Surrogate-model predictions

When the CuAu3(111) (Pm-3m)/LaB6(111) (Pm-3m) interface is calculated with ML-r²SCAN+rVV10, the work of separation is 2.04 J/m². We ran ML-r²SCAN+rVV10 on the PtCoO2(11-20) (R-3m)/K2Te(110) (Fm-3m) interface (remark: this method failed a lab check: work of separation) and found that its work of separation is 0.92 J/m². When the Ta2C(10-10) (P-3m1)/RbHoS2(0001) (R-3m) interface is calculated with ML-r²SCAN+rVV10 (remark: this method failed a lab check: work of separation), the work of separation is 0.4 J/m². When the MoO2(100) (P4_2/mnm)/YScO3(110) (Pnma) interface is calculated with ML-r²SCAN+rVV10 (remark: this method failed a lab check: work of separation), the work of separation is 1.6 J/m². We ran ML-r²SCAN+rVV10 on P-4m2 Ga2AsP(100) [zincblende (110)] on F-43m GaP(110) and found that its work of separation is 2.11 J/m². When the Ti5Se4(100) (I4/m)/Pd2Ge(10-10) (P-62m) interface is calculated with ML-r²SCAN+rVV10, the work of separation is 1.31 J/m². When the Ir(110) (Fm-3m)/Th3N4(01-15) (R-3m) interface is calculated with ML-r²SCAN+rVV10 (remark: this method failed a lab check: work of separation), the work of separation is 2.73 J/m². When the SrTiO3(100) (Pm-3m)/BeTe(100) (F-43m) interface is calculated with ML-r²SCAN+rVV10, the work of separation is 1.85 J/m². When the Nb3Si2(111) (P4/mbm)/ThN(100) (Fm-3m) interface is calculated with ML-r²SCAN+rVV10, the work of separation is 2.22 J/m². We ran ML-r²SCAN+rVV10 on the MgAu(100) (Pm-3m)/TbVO4(110) (I4_1/amd) interface (remark: this method failed a lab check: work of separation) and found that its work of separation is 1.43 J/m². When the Ru(10-10) (P6_3/mmc)/Pa(110) (I4/mmm) interface is calculated with ML-r²SCAN+rVV10, the work of separation is 5.94 J/m². When the MnO(100) (Fm-3m)/Ba2HfS4(001) (I4/mmm) interface is calculated with ML-r²SCAN+rVV10, the work of separation is 0.69 J/m². We ran ML-r²SCAN+rVV10 on P-6m2 MoC(10-10) on I-42d AgGaTe2(103) (remark: this method failed a lab check: work of separation) and found that its work of separation is 1.36 J/m². When the Li(100) (Im-3m)/BaTiO3(100) (P4mm) interface is calculated with ML-r²SCAN+rVV10 (remark: this method failed a lab check: work of separation), the work of separation is 1.75 J/m². We ran ML-r²SCAN+rVV10 on the Ta2AlC(0001) (P6_3/mmc)/CdS(0001)A (P6_3mc) interface (remark: this method failed a lab check: work of separation) and found that its work of separation is 3.22 J/m². We ran ML-r²SCAN+rVV10 on the ZrTe2(0001) (P-3m1)/VN(100) (Fm-3m) interface and found that its work of separation is 0.73 J/m². We ran ML-r²SCAN+rVV10 on the Nb3Te4(10-10) (P6_3/m)/CaHCl(001) (P4/nmm) interface (remark: this method failed a lab check: work of separation) and found that its work of separation is 0.32 J/m². When the KH(100) (Fm-3m)/Sr3P4(100) (Fdd2) interface is calculated with ML-r²SCAN+rVV10, the work of separation is 0.43 J/m². When the NiB(010) (Cmcm)/BeO2H2(001) (P2_12_12_1) interface is calculated with ML-r²SCAN+rVV10 (remark: this method failed a lab check: work of separation), the work of separation is 0.32 J/m². We ran ML-r²SCAN+rVV10 on the Hf3Te2(001) (I4/mmm)/Tm(0001) (P6_3/mmc) interface and found that its work of separation is 1.68 J/m². When I41/amd Sn(100) on Cmcm NbB(001) is calculated with ML-r²SCAN+rVV10, the work of separation is 2.46 J/m². We ran ML-r²SCAN+rVV10 on Fm-3m YSb(100) on Pm-3m YPt3(110) and found that its work of separation is 2.8 J/m². We ran ML-r²SCAN+rVV10 on the Mo2C(010) (Pbcn)/V6Si5(010) (Ibam) interface and found that its work of separation is 4.55 J/m². We ran ML-r²SCAN+rVV10 on the Ru(0001) (P6_3/mmc)/ScSb(100) (Fm-3m) interface and found that its work of separation is 2.73 J/m². We ran ML-r²SCAN+rVV10 on the Sr2TiO4(001) (I4/mmm)/NaRhO2(10-14) (R-3m) interface and found that its work of separation is 1 J/m². When R-3m Pt2Te3(0001) on Fd-3m YNi2(110) is calculated with ML-r²SCAN+rVV10, the work of separation is 2 J/m². When the Ar(111) (Fm-3m)/BaMg2P2(0001) (P-3m1) interface is calculated with ML-r²SCAN+rVV10, the work of separation is 0.12 J/m². We ran ML-r²SCAN+rVV10 on Fd-3m LiGa(111) on I41/amd CaCrO4(100) (remark: this method failed a lab check: work of separation) and found that its work of separation is 1.31 J/m². When the InN(10-10) (P6_3mc)/CaH2(001) (Pnma) interface is calculated with ML-r²SCAN+rVV10, the work of separation is 1.81 J/m². We ran ML-r²SCAN+rVV10 on the LiRhO2(10-14) (R-3m)/SrN6(001) (Fddd) interface and found that its work of separation is 1.04 J/m². We ran ML-r²SCAN+rVV10 on the Nb(111) (Im-3m)/BaTiO3(110) (P4mm) interface (remark: this method failed a lab check: work of separation) and found that its work of separation is 2.1 J/m². When P4/mcc TaTe4(100) on F-43m InSb(100) is calculated with ML-r²SCAN+rVV10 (remark: this method failed a lab check: work of separation), the work of separation is 0.89 J/m².